Estimates from a network trained on simulations for materials that may not exist (not simulated directly):

Within ML-r2SCAN shifted to the HSE06 gap+SOC, Bi3 Cl5 O5 Tb2 [Imm2, orthorhombic] is found to have a n<sub>c</sub>(589 nm) of 2.18.

H4 Sr1 [P3<sub>1</sub>, trigonal] was studied in ML-r2SCAN shifted to the HSE06 gap, where its n<sub>c</sub>(589 nm) equals 1.96.

Rb2PtBr3F [Amm2] was studied in ML-r2SCAN+rVV10 shifted to the HSE06 gap, where its n<sub>c</sub>(589 nm) equals 1.78.

Within ML-r2SCAN shifted to the HSE06 gap, Mg(ClO<sub>4</sub>)<sub>2</sub> (magnesium perchlorate) [P2<sub>1</sub>/c, monoclinic] is found to have a n<sub>c</sub>(589 nm) of 1.58.

At1 Ba8 Bi5 [I-4, tetragonal] was studied in ML-r2SCAN shifted to the HSE06 gap+SOC, where its n<sub>c</sub>(589 nm) equals 3.58.

Within ML-r2SCAN shifted to the HSE06 gap, Cu1 La4 O19 P2 Sb1 Te3 [R3, rhombohedral] is found to have a n<sub>c</sub>(589 nm) of 2.00.

BaSnCl6 [R-3] was studied in ML-r2SCAN shifted to the HSE06 gap, where its n<sub>c</sub>(589 nm) equals 1.84.

Al2 Cu1 Li1 S2 Se2 [Aea2, orthorhombic] was studied in ML-r2SCAN+rVV10 shifted to the HSE06 gap, where its n<sub>c</sub>(589 nm) equals 2.34.